Surrogate-model predictions

Q: What does ML-r2SCAN+rVV10 give for a film of LaCd(100) on SrSnO₃(010) (remark: this method failed a lab check: work of separation)?
A: The W_sep is 3.88 J/m^2.

Task: estimate the ML-r2SCAN+rVV10 result for a film of Nb₃Pt(100) on TmAu(100).
Answer: W_sep 3.77 J/m^2

Q: What does ML-r2SCAN+rVV10 give for Pm-3m TmIn3(110) on Fm-3m MnO(100) (remark: this method failed a lab check: work of separation)?
A: The W_sep is 1.22 J/m^2.

Task: estimate the ML-r2SCAN+rVV10 result for a film of PtIn₂(110) on LaRh₂(110).
Answer: W_sep 2.46 J/m^2

Q: What does ML-r2SCAN+rVV10 give for a film of Ni₃Sn₄(001) on SmRh(110)?
A: The W_sep is 2.41 J/m^2.

Task: estimate the ML-r2SCAN+rVV10 result for a film of WSi₂(001) on InNbO₄(010) (remark: this method failed a lab check: work of separation).
Answer: W_sep 2.07 J/m^2

Q: What does ML-r2SCAN+rVV10 give for a film of IrSi(011) on Pb₂O₃(102̄) (remark: this method failed a lab check: work of separation)?
A: The W_sep is 2.37 J/m^2.

Q: What does ML-r2SCAN+rVV10 give for C2/m Ni3Sn4(001) on Pna21 ZnCl2(010) (remark: this method failed a lab check: work of separation)?
A: The W_sep is 0.74 J/m^2.